At the ML-r²SCAN level, monoclinic NbTaCeO7 (C2/m) (evaluated at temperature T = 300 K) shows a lattice thermal conductivity without isotope scattering of 3.3 W/m·K.